Estimates for ideal, clean interfaces

Crystal; Method; Ideal work of separation (W_sep) [J m⁻²]
P63/mmc Pm(0001) on Pnma PdGe(111); ML-estimated r2SCAN+rVV10; 3.18
Cmc21 BaZnF4 (110) grown on Cmcm CsCuO (110); ML-estimated r2SCAN+rVV10; 0.66
P-3m1 Hf2N2S (01-11) grown on Pnnm CaCl2 (100); ML-estimated r2SCAN+rVV10; 0.47
Ia-3 AgSbF6 (100) grown on P4/nmm PbBrF (001); ML-estimated r2SCAN+rVV10; 0.38